Properties predicted by machine learning for real and hypothetical materials (not calculations).

With ML-HSE06, we obtain for ZrSi2N4 (R-3) a predicted band gap of 3.79 eV.